Approximate values from a learned model:

Calculations on Ga4Br9Cl3 (Cm) with ML-r2SCAN yield a mean electron effective mass of 0.53 electron masses.
Calculations on Hf2Ga3 on 4H-SiC(000-1) with ML-r2SCAN yield an interface energy of 1.72 J/m².